ML estimates for known or invented materials.

Compound & Space group & Theory & Interband contribution to ε$_2$ at 0.75 eV \\
\hline
BiGeP$_2$ & R-3m & ML-r2SCAN & 48.6 \\